Properties predicted by machine learning (not calculations)

| Crystal | Symmetry | Method | Largest longitudinal e [C/m²] |
|---|---|---|---|
| AgHoSe2 | No. 19 | ML-r2SCAN meta-GGA | 0.0 |
| Ba5As2O2 | No. 46 | ML-r2SCAN+rVV10 and r2SCAN | 0.7 |
| V2SrF12 | No. 26 | ML-r2SCAN+rVV10 and r2SCAN | 0.1 |
| Al3In4GaSb2As6 | Fmm2 | ML-r2SCAN+rVV10 and r2SCAN | 0.1 |
| Ge2TeS | No. 26 | ML-r2SCAN+rVV10 and r2SCAN | 3.4 |
| BiSrNa | No. 189 | ML-r2SCAN+rVV10 and r2SCAN | 0.1 |
| CaBiAlB2O7 | Cmm2 | ML-r2SCAN meta-GGA | 0.8 |
| Cu2GdLaO2S2 | No. 99 | ML-r2SCAN meta-GGA | 0.8 |
| Mo9CoFeSe4O22 | No. 76 | ML-r2SCAN+U and HSE06 | 0.2 |
| MgAs2 | No. 98 | ML-r2SCAN meta-GGA | 0.0 |
| diphosphorus pentasulfide (P2S5) | No. 43 | ML-r2SCAN+rVV10 and r2SCAN | 0.1 |
| HgBeO2 | Pmm2 | ML-r2SCAN meta-GGA | 0.8 |
| NaCoRhF6 | P312 | ML-r2SCAN+U and HSE06 | 0.0 |
| BaBi6Si3B6O24F2 | P3m1 | ML-r2SCAN meta-GGA | 0.7 |
| Ag2BeSiS4 | I-42m | ML-r2SCAN meta-GGA | 0.2 |
| MnCa3Sr2SbAs3 | No. 36 | ML-r2SCAN+rVV10 and r2SCAN | 0.3 |
| SnBeAsP | No. 9 | ML-r2SCAN meta-GGA | 0.1 |
| AlNO4 | No. 4 | ML-r2SCAN meta-GGA | 0.1 |
| Au2CaGeSe3S | No. 1 | ML-r2SCAN+rVV10 and r2SCAN | 0.5 |
| Sc2GeS5 | Pmm2 | ML-r2SCAN+rVV10 and r2SCAN | 0.2 |
| AlGaFeO4 | No. 76 | ML-r2SCAN+U and HSE06 | 0.0 |
| Ge5Se4S | No. 160 | ML-r2SCAN+rVV10 and r2SCAN | 2.7 |
| TbAc2O3N | No. 107 | ML-r2SCAN meta-GGA | 1.6 |
| SeS3Cl2O15 | No. 1 | ML-r2SCAN+rVV10 and r2SCAN | 0.2 |
| V3Ag3S6O4 | C2 | ML-r2SCAN+rVV10 and r2SCAN | 0.5 |
| Zn3Al2O6 | C2 | ML-r2SCAN meta-GGA | 0.5 |
| SrB2As2O7 | No. 155 | ML-r2SCAN meta-GGA | 0.2 |
| Cd7MgTe8 | No. 216 | ML-r2SCAN+rVV10 and r2SCAN | 0.1 |
| Mg2ReO7Se | No. 4 | ML-r2SCAN meta-GGA | 0.4 |
| MnPbF4 | No. 36 | ML-PBEsol+U | 1.1 |
| AcB2O5H | No. 144 | ML-r2SCAN meta-GGA | 0.7 |